Approximate values: calculated results with some random noise added.

The short answer is that the approximate HSE06 + SOC segregation energy with respect to a bulk site for Sn-doped a-Ti0.50Si0.50/Si contact sample 16 (dopant on Si site 4, layer 2, coordination: 3 Ti + 3 Si) is about -0.52 eV.
With exchange and correlation described by approximate r2SCAN (VASP, unrelaxed, k points: 4, spin orbit: False), the segregation energy with respect to a bulk site for the Sb dopant occupying the Ge position at site 1, next to 1 Ti and 4 Ge, within amorphous Ti0.33(Si,Ge)0.67 in contact with Si0.5Ge0.5 (sample 2) is -1.37 eV.
With approximate HSE06 + SOC, the segregation energy with respect to a bulk site for the P-doped a-Ti0.50Si0.50/Si contact (wide-cell sample 1, dopant on Si site 8 in plane 5, with 4 Si neighbors) is -0.1 eV.
Density functional theory with approximate r2SCAN (Ansatz, on VASP's structure, spin orbit: False) puts the segregation energy with respect to a bulk site for the antimony impurity occupying silicon site 1 in plane 5, surrounded by 4 Si, at an amorphous Pt0.50Si0.50 contact on silicon (sample 1) at -0.57 eV.
In this work, the segregation energy with respect to a bulk site for selenium substituted for silicon at site 3 (next to 1 Ge and 3 Si) in atomic plane 3 of wide sample 3 of an amorphous Ti0.50(Si,Ge)0.50 contact on Si0.5Ge0.5 at the approximate r2SCAN (VASP, relaxed) level is about -1.25 eV.
